{"formula": "Ag4Co3Pd3Sb4", "sg": "F222, No. 22", "xc": "ML-r2SCAN meta-GGA", "K0 [GPa]": 110}
{"formula": "C22H10Cl2F4", "sg": "I4_1/acd, No. 142", "xc": "ML-r2SCAN+rVV10", "K0 [GPa]": 12.5}
{"formula": "BiMg2Se3F", "sg": "R-3", "xc": "ML-r2SCAN+rVV10", "K0 [GPa]": 51.4}
{"formula": "GaMo8O16Sc7", "sg": "P-62c, No. 190", "xc": "ML-r2SCAN meta-GGA", "K0 [GPa]": 181}
{"formula": "Ba3GaSi6", "sg": "Cmcm, No. 63", "xc": "ML-r2SCAN meta-GGA", "K0 [GPa]": 53}
{"formula": "BHf8N6Zr", "sg": "P6_3/mmc, No. 194", "xc": "ML-GGA-PBEsol", "K0 [GPa]": 230}
{"formula": "ordered Al0.25Ga0.75Se", "sg": "P6_3mc, No. 186", "xc": "ML-r2SCAN meta-GGA", "K0 [GPa]": 23.3}
{"formula": "AuNi21Pt10Y2", "sg": "P3m1, No. 156", "xc": "ML-r2SCAN meta-GGA", "K0 [GPa]": 197}